Estimated by a model fitted to DFT

| compound | theory | remark | work of separation [J/m²] |
|---|---|---|---|
| Cu(001) on HfC(110) (rock salt structure) | ML-estimated r2SCAN+rVV10 | this method has passed no lab check, and failed one on pairs that react | 3.58 |
| film of MoN(10-10) on tetragonal PbTiO3(100) | ML-estimated r2SCAN+rVV10 | this method failed a lab check: work of separation | 2.21 |
| film of PdHg(111) on ThCl4(101) | ML-estimated r2SCAN+rVV10 | this method failed a lab check: work of separation | 0.45 |
| P213 RhSi(110) on F-43m NdPdBi(100) | ML-estimated r2SCAN+rVV10 | this method failed a lab check: work of separation | 2.02 |
| film of Au(111) on LiB3O5(210) | ML-estimated r2SCAN+rVV10 | this method failed a lab check: work of separation | 0.49 |
| film of LaCuO3(01-12) on Ag2O(100) | ML-estimated r2SCAN+rVV10 | this method failed a lab check: work of separation | 1.52 |
| film of Cd(10-11) on β-W(111) | ML-estimated r2SCAN+rVV10 | - | 3.18 |
| film of Sr3SnO(100) on W2B(101) | ML-estimated r2SCAN+rVV10 | - | 2.21 |
| film of monoclinic HfO2(10-1) on KZnF3(110) | ML-estimated r2SCAN+rVV10 | - | 1.67 |
| I4/mcm W5Si3(110) on P-6m2 MoP(0001) | ML-estimated r2SCAN+rVV10 | - | 4.97 |
| film of Zr2Si(001) on LaRu2(111) | ML-estimated r2SCAN+rVV10 | - | 3.12 |
| P212121 BaSiO3(001) on I41/a BaMoO4(101) | ML-estimated r2SCAN+rVV10 | - | 0.68 |